README: all listed values are machine-learned estimates of what the stated method would give and should not be cited as calculations or measurements. Some random noise has been added.

At the estimated r²SCAN level, the relaxed interfacial work of separation for the Ag(111)/Ti2N(101) interface with an amount of hydrogen equivalent to 0.40 ML (remark: not checked against measurements) is 1.3 J/m^2.
The complex binding energy (> 0 is attractive) for neutral pair from neutral constituents that estimated HSE assigns to a vacancy of Al next to interstitial Au in theta-Al2O3 (C2/m) is 8.2 eV.
The interstitial trapping energy (energy before capture minus energy after, neutral charge states throughout) obtained with estimated HSE for diamond-cubic germanium containing an interstitial hafnium atom attached to a single Al4V defect is 2.1 eV.
With the estimated r²SCAN functional, the relaxed work of adhesion for an overlayer of TiN(001) on Ni2B(101) with an amount of silicon equivalent to 0.39 ML at the buried interface (remark: not checked against measurements) works out to about 0.49 J/m^2.
The estimated HSE prediction for the capture energy (drop in energy on adding one neutral interstitial to the neutral cluster) of diamond cubic Si (Fd-3m) containing chlorine at an interstitial site attached to a complex of one vacancy and one Ga on adjoining lattice sites is 4.4 eV.
Result for the dopant-decorated vacancy Sn4V in diamond cubic elemental silicon (Fd-3m, no. 227), estimated HSE level, total neutral-cluster binding energy: 3.3 eV.
What does estimated r²SCAN give for the segregation energy (final minus initial energy as the dopant leaves the semiconductor interior for the best interface site) of the platinum interstitial at the interface of Pb on Si(111) (remark: an idealized interface)? about -1.7 eV.
For the (Ge_Si–Se_C) defect complex in 3C-SiC, we find the estimated HSE association energy (neutral defects, isolated defects minus complex) to be 1.1 eV.
The estimated HSE number for the binding energy Eb (energy released on pairing) for neutral defects of a chromium–ruthenium defect pair (Cr_Ge–Ru_Si) in zinc blende Si0.5Ge0.5 (F-43m, No. 216, modeled as an ordered alloy) is 1.8 eV.
Result for a dopant-vacancy complex of composition Sb2S2V in diamond cubic Si (Fd-3m) (remark: all defects neutral), estimated HSE level, overall binding energy: 9.1 eV.
[estimated r²SCAN] The separation energy per unit area (after relaxation, impurity kept on the side that minimizes the energy) for TiC(110) covered first with magnesium at an areal density of 12.9 nm^-2 and then with Re(0001) (remark: not checked against measurements) is 2.4 J/m^2.
